These calculated values have been blurred a little, so none is exact.

[approximate r2SCAN+rVV10 with HSE06 band edges] The Ev(CaSnF6) - Ev(AgAlO2) for rhombohedral CaSnF6(01-12)/2H-AgAlO2(11-20) is about -4.5 eV.
Approximate r2SCAN+rVV10 with HSE06 band edges puts the Ev(HfZrO4) - Ev(Bi2GeTe4) for triclinic HfZrO4(001) [baddeleyite (001)]/rhombohedral Bi2GeTe4(0001) at -3.1 eV.
The table lists the approximate r2SCAN+rVV10 with HSE06 band edges Ev(Si) - Ev(NbO2) for cubic Si(111)/tetragonal NbO2(101) as about 0.5 eV.
System: F-43m AlP(111)A on P-3m1 AgScSe2(0001); functional: approximate r2SCAN+rVV10 with HSE06 band edges; Ev(AlP) - Ev(AgScSe2): about -0.22 eV.
The Ev(SrMg2Bi2) - Ev(GaSb) obtained with approximate r2SCAN+rVV10 with HSE06 band edges for trigonal SrMg2Bi2(0001)/cubic GaSb(110) is about -0.06 eV.
The approximate r2SCAN+rVV10 with HSE06 band edges data give the Ev(PtF4) - Ev(SrWO4) for orthorhombic PtF4(110)/tetragonal SrWO4(101) as about -0.89 eV.
Approximate r2SCAN+rVV10 with HSE06 band edges puts the Ev(BaZrO3) - Ev(PbZrO3) for cubic BaZrO3(100)/orthorhombic PbZrO3(001) at -0.20 eV.
The approximate r2SCAN+rVV10 with HSE06 band edges value of the Ev(P2O5) - Ev(Cu2CdSiTe4) for Pnma P2O5(100) on I-42m Cu2CdSiTe4(110) is about -6.04 eV.
Evaluating the Ev(In2S3) - Ev(LaAlO3) for I41/amd In2S3(001) on R-3c LaAlO3(01-12) with approximate r2SCAN+rVV10 with HSE06 band edges gives about 0.1 eV.
Estimated Ev(SrHCl) - Ev(MoS2) for tetragonal SrHCl(001)/rhombohedral MoS2(0001) (approximate r2SCAN+rVV10 with HSE06 band edges): -1.74 eV.
In the approximate r2SCAN+rVV10 with HSE06 band edges description of orthorhombic As2SO6(001)/tetragonal SnO2(101), the Ev(As2SO6) - Ev(SnO2) is about 1.28 eV.
We report the approximate r2SCAN+rVV10 with HSE06 band edges Ev(Nb2O5) - Ev(CuInSe2) for monoclinic Nb2O5(100)/tetragonal CuInSe2(101) as -3.26 eV.
Within the approximate r2SCAN+rVV10 with HSE06 band edges approximation, the Ev(YF3) - Ev(ScAuSn) for Pnma YF3(111) on F-43m ScAuSn(110) takes the value -7.22 eV.
